Estimates only: a machine-learned model predicted what each named method would give, and no value below is a calculation or measurement. Some random noise has been added.

Result for the V3Ge/SiGe(110) heterointerface hosting the Zn interstitial (remark: an idealized interface), surrogate r2SCAN level, energy of segregation (dopant at the optimal interface site minus dopant in the semiconductor): about -1.68 eV.
System: the S_Si substitutional defect in the interfacial region of C49-TiSi2/SiGe(001) (remark: an idealized interface); functional: surrogate r2SCAN; dopant segregation energy (positive if the dopant prefers the semiconductor interior to every interface site): -3.48 eV.
For reference, the surrogate HSE06 pair binding energy for the Li_Cu substitutional defect as a nearest neighbour of a single S atom replacing O in Cu2O (Pn-3m) (remark: all defects neutral) is 0.5 eV.
The surrogate r2SCAN data give the work of separation (relaxed separated slabs minus the joined interface, per unit area, with the impurity on its preferred side) for a film of Cu(111) on Si-ended W5Si3-type W5Si3(110) with 9.7 O atoms per square nanometre at the interface (remark: not checked against measurements) as about 0.2 J/m2.
In the case of Te substituting for O adjacent to Na at an interstitial site in cuprite Cu2O, the binding energy (neutral pair relative to its separate neutral parts, positive if bound) from surrogate HSE06 is 0.4 eV.
For a dopant-vacancy complex of composition Sb2PV in silicon, the total complex binding energy (summed formation energies of the neutral constituents minus that of the neutral cluster) expected from surrogate HSE06 is about 5.15 eV.
The surrogate HSE06 number for the defect-pair binding energy (all species neutral, positive for attraction) of a vacancy left by a missing Ge atom directly beside interstitial Mn in SiGe, ordered as zinc blende (the real alloy is random) is 3.11 eV.
Q: What is the surrogate HSE06 pair binding energy (energy of the isolated neutral defects minus that of the neutral pair) for a defect pair in Si (Fd-3m) with substitutional Cd next to Ni at an interstitial site? A: 2.03 eV.
System: the Zn_Si substitutional defect at the interface between ErAs and Si(001) (remark: an idealized interface); functional: surrogate r2SCAN; bulk-to-interface transfer energy (dopant energy at the best interface site minus that in the semiconductor): about -2.61 eV.
We report the surrogate HSE06 pairwise binding energy for a defect pair in germanium with interstitial Zn next to an interstitial Pd atom (remark: all defects neutral) as 1.2 eV.
The predicted segregation energy per dopant atom for an extra F atom between lattice sites at the junction of Ca5Ge3 and Si(110) (remark: an idealized interface), using surrogate r2SCAN, is -3.9 eV.
For the In(101)-on-LiF(001) (rock salt structure) interface carrying 1.1e15 atoms/cm² of F (remark: this method failed a lab check: a work of adhesion's change between two substrates), the surrogate r2SCAN+rVV10 relaxed work of separation (cost per unit area of detaching the film, with the impurity on the more favourable face) is 0.2 J/m2.
With the surrogate r2SCAN+rVV10 functional, the relaxed film-substrate work of separation for the CoAl(110)/Hf-ended aluminium diboride-type HfB2(0001) junction incorporating N at 9.4 atoms per nm² (remark: this method has passed no lab check, and failed one on pairs that react) works out to 2.7 J/m2.
As for the Pt(111)/rutile-type RuO2(110) junction incorporating 6.4e14 H atoms per square centimetre (remark: this method has passed no lab check, and failed one on pairs that react), the relaxed adhesion energy (work per area to split the interface, minimized over which surface keeps the impurity) with surrogate r2SCAN+rVV10 comes out at 1.4 J/m².
Note that the surrogate HSE06 pairwise binding energy for Te on the Se sublattice adjacent to a single Mg atom replacing W in WSe2 (P63/mmc) (remark: all defects neutral) is about 0.3 eV.
For the defect-defect binding energy of a vacancy on the Mo sublattice next to substitutional Ta on the Mo site in monolayer MoS2 (remark: all defects neutral), surrogate HSE06 yields 0.9 eV.
Our surrogate r2SCAN+rVV10 estimate of the relaxed work of adhesion for Tl(0001) on TaC(001) (rock salt structure) with 3.0 atoms/nm² of N where the two meet (remark: this method has passed no lab check, and failed one on pairs that react) is 1.1 J/m².
